Properties predicted by machine learning for possibly hypothetical materials.

## amorphous Al1O0.6N0.6 on InP
ML-r2SCAN with hybrid band edges results
remark: a learned potential made the glass; this method failed a lab check
conduction band offset (Al1O0.6N0.6 minus InP): 2.14 eV

## amorphous GaNdO3 on monolayer WS2
ML-r2SCAN with hybrid band edges results
remark: a learned potential made the glass; this method failed a lab check; 4f levels left out
conduction band offset (GaNdO3 minus WS2): 2.11 eV